tetragonal Cu₂Si₂Y [#139] was studied in ML-LDA, where its shear modulus equals 84 GPa.

Within ML-r²SCAN, orthorhombic LaS₃Ti [#62] is found to have a B_0 of 83 GPa.

tetragonal Co₂FeHf(221) [#123] was studied in an ML model of the study of adsorption in HSE06+D4 (starting from r2SCAN's structures), where its energy change on hydrogen adsorption using the HSE06 hybrid functional with Grimme's D4 dispersion equals -1.01 eV.

Within ML-r²SCAN, monoclinic Al₂Nd₂O₇Sr(001) [#14] (remark: 4f levels left out) is found to have an ionization potential (IP) of 5.54 eV.

Within ML-HSE06 + spin-orbit coupling, the GaAs₀.₈₇₅P₀.₁₂₅/In₀.₀₆₂₅Al₀.₆₈₇₅Ga₀.₂₅As₀.₅₆₂₅Sb₀.₄₃₇₅ heterojunction, pseudomorphic on GaAs(001) (remark: this method failed a lab check) is found to have a conduction-band edge of In₀.₀₆₂₅Al₀.₆₈₇₅Ga₀.₂₅As₀.₅₆₂₅Sb₀.₄₃₇₅ above that of GaAs₀.₈₇₅P₀.₁₂₅ of 0.09 eV.

Within ML-r²SCAN, MgCu2Zn9 [P6/mmm] is found to have a plasma frequency of 6.38 eV.

Within ML-r2SCAN+rVV10, the BaZnO₂(10-10)/Ca₂Ge(011) interface (remark: this method failed a lab check) is found to have a work of separation per unit area of 2.13 J m⁻².

monoclinic As₂CsLuRb₂ [#15] was studied in ML-r2SCAN+rVV10, where its effective mass of electrons equals 0.31 m₀.

a-Ti₀.₈₇Si₀.₀₉Ta₀.₀₄O₂.₀₂ was studied in ML-r2SCAN+rVV10 (remark: a learned potential made the glass), where its mass density (ρ) equals 3.96 g/cm^3.

Within ML-r²SCAN, orthorhombic SbSe₄Sn₂(201) [#65] is found to have a surface energy per unit area of 0.15 J m⁻².

Within ML-r2SCAN and r2SCAN+rVV10, monoclinic Cs₂Sc₂Te₆Zr [#12] is found to have a static k value of 16.9.

Fm-3m Pd(111) on P63/mmc Ti3AlC2(0001) was studied in ML-r2SCAN+rVV10 (remark: this method failed a lab check), where its work of separation per unit area equals 5.64 J m⁻².

a-P₀.₄₃In₀.₃₆Zr₀.₂₁O₂.₀₄ was studied in ML-r2SCAN+rVV10 (remark: a learned potential made the glass), where its ΔE_form equals -2.56 eV per atom.

Within ML-r²SCAN, orthorhombic ordered MnAl₀.₅Ga₀.₅ [#38] is found to have a B_0 of 93 GPa.

Within ML-r2SCAN+rVV10 with HSE06 band edges, monolayer BiOI on Au(100) (remark: this method failed a lab check) is found to have an n-type barrier height of -0.31 eV.

Within ML-r²SCAN, hexagonal Au₃Gd₃Na₃O₁₀P [#194] (remark: without LO-TO splitting) is found to have a highest optical phonon frequency at Γ of 962 cm^-1.